Approximate values from a learned model for materials that may not exist:

Al3Y on amorphous SiO2
functional: ML-DFT-r2SCAN
remark: a learned potential made the glass; this method failed a lab check
eWF: 3.7 eV